Rough figures, taken from calculations and perturbed at random.

This section concerns a Si–vacancy defect pair (Si_Ga–V_Ga) in zinc blende GaP (F-43m) (remark: Si_Ga–v_Ga can rearrange into a lower defect), whose (0/+) level relative to the valence band maximum in approximate HSE06 is about 0.3 eV.
The approximate HSE06 value of the (+/2+) level relative to the valence band maximum for a N–Sc defect pair (N_O–Sc_Hf) in orthorhombic HfO2 (Pca21) is about 2.43 eV.
Here the (−/+) level relative to the valence band maximum for Si on Hf's site next to Ta on Hf's site in HfZrO4 (Pc, an ordered alloy) is given by approximate PBE0 as 5.05 eV.
The predicted (0/2+) level relative to the valence band maximum for a Ca–S defect pair (Ca_Hf–S_O) in monoclinic HfO2, using approximate r2SCAN, is about 1.36 eV.
The (3+/4+) level relative to the valence band maximum obtained with approximate PBE0 for interstitial H next to interstitial N in monoclinic HfO2 (P21/c) (remark: H_i–N_i can rearrange into a lower defect) is 1.2 eV.
Note that the approximate r2SCAN (+/2+) level relative to the valence band maximum for B on Al's site next to Li on Al's site in wurtzite AlN (P63mc) (remark: the host may rearrange around B_Al–Li_Al(+2); the host may rearrange around B_Al–Li_Al(+1)) is -0.65 eV.
If you need the (+/2+) level relative to the valence band maximum for a N–vacancy defect pair (N_O–V_Al) in corundum (Al2O3) (remark: N_O–v_Al(+2) can rearrange into a lower defect; N_O–v_Al(+1) can rearrange into a lower defect; N_O–v_Al can rearrange into a lower defect), approximate PBE0 gives about 2.44 eV.
For Al on Zr's site next to Al on Zr's site in monoclinic ZrO2 (P21/c), the (2−/0) level relative to the valence band maximum at the approximate PBE0 level of theory is 1.75 eV.
The (0/+) level relative to the valence band maximum for a C–Ga defect pair (C_Si–Ga_Si) in low quartz (SiO2) (remark: the host may rearrange around C_Si–Ga_Si(+1)), according to approximate PBE0, is 0.59 eV.
If you need the (2−/−) level relative to the valence band maximum for a beryllium–oxygen divacancy (V_Be–V_O) in wurtzite BeO (P63mc), approximate HSE06 gives about 6.3 eV.
The approximate HSE06 prediction for the (0/+) level relative to the valence band maximum of a Ga–N defect pair (Ga_In–N_O) in bixbyite In2O3 is about 2.51 eV.
